Machine-learning estimates, not calculations

ML-predicted r²SCAN+rVV10 run on orthorhombic Ge2ON2(100)/cubic PbTiO3(110) finished: work of separation = 2.8 J m⁻²
ML-predicted r²SCAN+rVV10 run on orthorhombic Ir2Si(001)/L12 ThRh3(100) finished: work of separation = 4.5 J m⁻²
ML-predicted r²SCAN+rVV10 run on I41/amd WB(112) on Fm-3m Co2FeAl(110) finished: work of separation = 4.1 J m⁻²
ML-predicted r²SCAN+rVV10 run on trigonal HfS2(0001)/cubic PrN(100) finished: work of separation = 0.7 J m⁻²
ML-predicted r²SCAN+rVV10 run on tetragonal Ni2B(110)/tetragonal BaS3(100) (remark: this method failed a lab check: work of separation) finished: work of separation = 2.4 J m⁻²
ML-predicted r²SCAN+rVV10 run on fcc Pt(111)/trigonal Pr2O2Se(01-11) (remark: this method failed a lab check: work of separation) finished: work of separation = 1.7 J m⁻²
ML-predicted r²SCAN+rVV10 run on orthorhombic BiF3(101)/rhombohedral InSe(0001) finished: work of separation = 0.3 J m⁻²
ML-predicted r²SCAN+rVV10 run on tetragonal SrMoO4(001)/hexagonal Si3N4(0001) finished: work of separation = 2.2 J m⁻²